Surrogate-model predictions

CrSBr (001)/Na$_2$HgO$_2$ (001) junction | surrogate r2SCAN+rVV10 | separation work: 0.25 J/m2
cubic TaN (100)/Ca$_4$Sb$_2$O (001) junction | surrogate r2SCAN+rVV10 (remark: this method failed a lab check: work of separation) | separation work: 0.96 J/m2
P6222 TaGe2(10-10) on P63/mmc V2AlC(0001) | surrogate r2SCAN+rVV10 | separation work: 4.06 J/m2
film of Mg (0001) on CaCO$_3$ (10$\bar{1}$4) | surrogate r2SCAN+rVV10 (remark: this method failed a lab check: a work of adhesion's change between two substrates) | ideal work of separation (W$_{sep}$): 0.46 J/m2
tetragonal HfO$_2$ (100)/SiO$_2$ (110) (I$\bar{4}$2d) junction | surrogate r2SCAN+rVV10 | separation work: 2.67 J/m2
Cmcm NbB(001) on I4/mcm Hf2Ge(101) | surrogate r2SCAN+rVV10 | separation work: 4.12 J/m2
P6/mmm TaB2(0001) on P-3m1 SrMg2Bi2(0001) | surrogate r2SCAN+rVV10 (remark: this method failed a lab check: work of separation) | separation work: 2.11 J/m2
Im-3m Mo(110) on Pm-3m HfIr3(100) | surrogate r2SCAN+rVV10 | separation work: 6.11 J/m2
SrPd$_5$ (10$\bar{1}$0)/Pt$_2$Te$_3$ (0001) junction | surrogate r2SCAN+rVV10 | separation work: 1.76 J/m2
TiP$_2$S$_6$ (100)/CdP$_2$ (100) junction | surrogate r2SCAN+rVV10 | separation work: 0.27 J/m2
CoSi (100)/Cu$_2$O (110) junction | surrogate r2SCAN+rVV10 (remark: this method failed a lab check: work of separation) | separation work: 2.1 J/m2
Ce(001) on VC(001) (rock salt structure) | surrogate r2SCAN+rVV10 (remark: this method has passed no lab check, and failed one on pairs that react) | ideal work of separation (W$_{sep}$): 2.75 J/m2
Pnma HfSi(001) on I4/mmm Y2BiO2(101) | surrogate r2SCAN+rVV10 | separation work: 2.01 J/m2
YGe (001)/TiSb$_2$ (101) junction | surrogate r2SCAN+rVV10 | separation work: 1.5 J/m2
Im-3m V(110) on I4/mmm Bi2O2Se(112) | surrogate r2SCAN+rVV10 (remark: this method failed a lab check: work of separation) | separation work: 4.04 J/m2
Au (110)/fcc Co (111) junction | surrogate r2SCAN+rVV10 | separation work: 2.85 J/m2
Ima2 Ca2Al2O5(010) on F-43m TiNiSn(110) | surrogate r2SCAN+rVV10 | separation work: 1.96 J/m2
Pm-3m LiTl(100) on Pm-3m VRh3(110) | surrogate r2SCAN+rVV10 | separation work: 2.81 J/m2
R-3m Sb(0001) on Fm-3m YH2(111) | surrogate r2SCAN+rVV10 | separation work: 0.82 J/m2
LaZn$_5$ (11$\bar{2}$1)/Li (100) junction | surrogate r2SCAN+rVV10 | separation work: 1.63 J/m2
ZrTe$_3$ (001)/Ge (110) junction | surrogate r2SCAN+rVV10 (remark: this method failed a lab check: work of separation) | separation work: 0.61 J/m2
GaP (111)A/SbI$_3$ (0001) junction | surrogate r2SCAN+rVV10 | separation work: 0.51 J/m2
NbRu (110)/CaSe (100) junction | surrogate r2SCAN+rVV10 (remark: this method failed a lab check: work of separation) | separation work: 1.55 J/m2
HoTl (100)/bcc W (110) junction | surrogate r2SCAN+rVV10 | separation work: 3.54 J/m2